Estimated by a model fitted to DFT

At the ML-estimated r2SCAN+rVV10 level, γ′-Cu₃Al(100) deposited on trigonal La₂O₃(0001) (remark: this method failed a lab check: work of separation) shows an ideal work of separation (W_sep) of 1.07 J m⁻².